Machine-learning estimates, not calculations

| Compound | System | Functional | Binding energy for C_Hf(0) + Cd_Hf(-1) → C_Hf–Cd_Hf(-1) [eV] |
|---|---|---|---|
| monoclinic HfO2 | nearest-neighbour configuration of a single C atom replacing Hf and Cd occupying one Hf site | estimated HSE06 | 1.04 |